{"compound": "CdS0.3125Se0.6875/ZnSe0.25Te0.75 on Zn0.25Cd0.75Se(001)", "method": "ML-HSE06+SOC", "remark": "this method failed a lab check", "valence-band offset (CdS0.3125Se0.6875 minus ZnSe0.25Te0.75) [eV]": -0.80}
{"compound": "interface of In0.625Ga0.375As with Al0.125Ga0.875As0.1875P0.8125 on a (001) In0.3125Ga0.6875As substrate", "method": "ML-HSE06+SOC", "remark": "this method failed a lab check", "valence-band offset (In0.625Ga0.375As minus Al0.125Ga0.875As0.1875P0.8125) [eV]": 0.25}
{"compound": "Al0.8125Ga0.1875As0.125P0.875/In0.25Al0.75As on Al0.1875Ga0.8125P(001)", "method": "ML-HSE06+SOC", "remark": "this method failed a lab check", "valence-band offset (Al0.8125Ga0.1875As0.125P0.875 minus In0.25Al0.75As) [eV]": -0.75}
{"compound": "interface of In0.1875Al0.8125As0.0625P0.9375 with AlP0.375Sb0.625 on a (001) InP substrate", "method": "ML-HSE06+SOC", "remark": "this method failed a lab check", "valence-band offset (In0.1875Al0.8125As0.0625P0.9375 minus AlP0.375Sb0.625) [eV]": -0.60}
{"compound": "interface of Hg0.1875Zn0.8125S0.8125Te0.1875 with gallium antimonide on a (001) MgS substrate", "method": "ML-HSE06+SOC", "remark": "this method failed a lab check", "valence-band offset (Hg0.1875Zn0.8125S0.8125Te0.1875 minus GaSb) [eV]": -1.69}
{"compound": "interface of In0.6875Al0.3125As0.0625Sb0.9375 with In0.3125Al0.6875As0.5Sb0.5 on a (001) In0.375Al0.625Sb substrate", "method": "ML-HSE06+SOC", "remark": "this method failed a lab check", "valence-band offset (In0.6875Al0.3125As0.0625Sb0.9375 minus In0.3125Al0.6875As0.5Sb0.5) [eV]": 0.25}
{"compound": "Al0.3125Ga0.6875As0.75P0.25/In0.375Al0.625As0.1875P0.8125 on In0.0625Ga0.9375As(001)", "method": "ML-HSE06+SOC", "remark": "this method failed a lab check", "valence-band offset (Al0.3125Ga0.6875As0.75P0.25 minus In0.375Al0.625As0.1875P0.8125) [eV]": 0.46}
{"compound": "interface of Al0.5Ga0.5As with In0.5Al0.5As on a (001) InAs substrate", "method": "ML-HSE06+SOC", "remark": "this method failed a lab check", "valence-band offset (Al0.5Ga0.5As minus In0.5Al0.5As) [eV]": 0.21}
{"compound": "interface of aluminum phosphide with Zn0.75Cd0.25Se0.1875Te0.8125 on a (001) GaSb substrate", "method": "ML-HSE06+SOC", "remark": "this method failed a lab check", "valence-band offset (AlP minus Zn0.75Cd0.25Se0.1875Te0.8125) [eV]": -0.22}
{"compound": "interface of Zn0.1875Cd0.8125Se with In0.1875Al0.8125As on a (001) GaSb substrate", "method": "ML-HSE06+SOC", "remark": "this method failed a lab check", "valence-band offset (Zn0.1875Cd0.8125Se minus In0.1875Al0.8125As) [eV]": -0.66}
{"compound": "interface of In0.9375Ga0.0625As0.6875P0.3125 with Hg0.4375Mg0.5625Se on a (001) InP substrate", "method": "ML-HSE06+SOC", "remark": "this method failed a lab check", "valence-band offset (In0.9375Ga0.0625As0.6875P0.3125 minus Hg0.4375Mg0.5625Se) [eV]": 0.78}
{"compound": "Si0.75Ge0.25/Si0.15625Ge0.84375 on Si(001)", "method": "ML-HSE06+SOC", "remark": "this method failed a lab check", "valence-band offset (Si0.75Ge0.25 minus Si0.15625Ge0.84375) [eV]": -0.63}
{"compound": "In0.125Ga0.875As0.125Sb0.875/In0.125Ga0.875Sb on AlSb(001)", "method": "ML-HSE06+SOC", "remark": "this method failed a lab check", "valence-band offset (In0.125Ga0.875As0.125Sb0.875 minus In0.125Ga0.875Sb) [eV]": -0.02}
{"compound": "interface of cadmium telluride with zinc telluride on a (110) InSb substrate", "method": "ML-HSE06+SOC", "remark": "this method failed a lab check", "valence-band offset (CdTe minus ZnTe) [eV]": -0.19}
{"compound": "interface of GaAs0.375Sb0.625 with In0.4375Al0.5625As0.875Sb0.125 on a (001) InP substrate", "method": "ML-HSE06+SOC", "remark": "this method failed a lab check", "valence-band offset (GaAs0.375Sb0.625 minus In0.4375Al0.5625As0.875Sb0.125) [eV]": 0.64}
{"compound": "In0.375Al0.625As0.8125P0.1875/In0.8125Al0.1875As0.8125P0.1875 on In0.375Al0.625As(001)", "method": "ML-HSE06+SOC", "remark": "this method failed a lab check", "valence-band offset (In0.375Al0.625As0.8125P0.1875 minus In0.8125Al0.1875As0.8125P0.1875) [eV]": -0.30}
{"compound": "interface of Si0.125Ge0.875 with In0.0625Al0.9375As on a (001) Si substrate", "method": "ML-HSE06+SOC", "remark": "this method failed a lab check", "valence-band offset (Si0.125Ge0.875 minus In0.0625Al0.9375As) [eV]": 1.02}
{"compound": "interface of InAs0.3125P0.6875 with In0.6875Al0.125Ga0.1875As0.1875P0.8125 on a (001) In0.3125Al0.6875As substrate", "method": "ML-HSE06+SOC", "remark": "this method failed a lab check", "valence-band offset (InAs0.3125P0.6875 minus In0.6875Al0.125Ga0.1875As0.1875P0.8125) [eV]": 0.24}
{"compound": "Zn0.375Mg0.625S0.9375Te0.0625/In0.25Al0.75As0.75P0.25 on GaAs(001)", "method": "ML-HSE06+SOC", "remark": "this method failed a lab check", "valence-band offset (Zn0.375Mg0.625S0.9375Te0.0625 minus In0.25Al0.75As0.75P0.25) [eV]": -1.22}
{"compound": "interface of Al0.875Ga0.125As0.625P0.375 with Cd0.125Mg0.875S0.9375Se0.0625 on a (001) GaAs substrate", "method": "ML-HSE06+SOC", "remark": "this method failed a lab check", "valence-band offset (Al0.875Ga0.125As0.625P0.375 minus Cd0.125Mg0.875S0.9375Se0.0625) [eV]": 1.86}
{"compound": "interface of In0.0625Al0.9375As with In0.0625Al0.8125Ga0.125As on a (001) GaAs substrate", "method": "ML-HSE06+SOC", "remark": "this method failed a lab check", "valence-band offset (In0.0625Al0.9375As minus In0.0625Al0.8125Ga0.125As) [eV]": -0.07}
{"compound": "Si0.84375Ge0.0625Sn0.09375/Si0.5Ge0.5 on Si0.625Ge0.375(001)", "method": "ML-HSE06+SOC", "remark": "this method failed a lab check", "valence-band offset (Si0.84375Ge0.0625Sn0.09375 minus Si0.5Ge0.5) [eV]": -0.06}
{"compound": "GaSb/InP0.625Sb0.375 on GaSb(001)", "method": "ML-HSE06+SOC", "remark": "this method failed a lab check", "valence-band offset (GaSb minus InP0.625Sb0.375) [eV]": 0.38}
{"compound": "interface of Al0.5625Ga0.4375N with In0.3125Ga0.6875N on a (0001) AlN substrate", "method": "ML-HSE06+SOC", "remark": "this method failed a lab check", "valence-band offset (Al0.5625Ga0.4375N minus In0.3125Ga0.6875N) [eV]": -0.93}
{"compound": "interface of AlAs0.3125P0.6875 with In0.25Ga0.75P on a (001) In0.49Ga0.51As substrate", "method": "ML-HSE06+SOC", "remark": "this method failed a lab check", "valence-band offset (AlAs0.3125P0.6875 minus In0.25Ga0.75P) [eV]": -0.37}
{"compound": "interface of gallium antimonide with Hg0.3125Mg0.6875Se on a (001) Al0.875Ga0.125Sb substrate", "method": "ML-HSE06+SOC", "remark": "this method failed a lab check", "valence-band offset (GaSb minus Hg0.3125Mg0.6875Se) [eV]": 1.56}
{"compound": "interface of aluminum phosphide with Hg0.5625Zn0.3125Cd0.125S on a (001) InP substrate", "method": "ML-HSE06+SOC", "remark": "this method failed a lab check", "valence-band offset (AlP minus Hg0.5625Zn0.3125Cd0.125S) [eV]": 0.27}
{"compound": "interface of In0.4375Ga0.5625As0.625P0.375 with aluminum phosphide on a (001) GaAs substrate", "method": "ML-HSE06+SOC", "remark": "this method failed a lab check", "valence-band offset (In0.4375Ga0.5625As0.625P0.375 minus AlP) [eV]": 0.85}
{"compound": "InAs0.9375Sb0.0625/AlAs on InP(001)", "method": "ML-HSE06+SOC", "remark": "this method failed a lab check", "valence-band offset (InAs0.9375Sb0.0625 minus AlAs) [eV]": 0.63}
{"compound": "interface of aluminum antimonide with In0.8125Al0.1875As0.6875Sb0.3125 on a (110) InAs substrate", "method": "ML-HSE06+SOC", "remark": "this method failed a lab check", "valence-band offset (AlSb minus In0.8125Al0.1875As0.6875Sb0.3125) [eV]": 0.02}
{"compound": "In0.1875Al0.375Ga0.4375As/Al0.0625Ga0.9375As0.875P0.125 on GaP(110)", "method": "ML-HSE06+SOC", "remark": "this method failed a lab check", "valence-band offset (In0.1875Al0.375Ga0.4375As minus Al0.0625Ga0.9375As0.875P0.125) [eV]": 0.02}
{"compound": "AlAs0.1875Sb0.8125/In0.875Al0.125As on InP(001)", "method": "ML-HSE06+SOC", "remark": "this method failed a lab check", "valence-band offset (AlAs0.1875Sb0.8125 minus In0.875Al0.125As) [eV]": 0.28}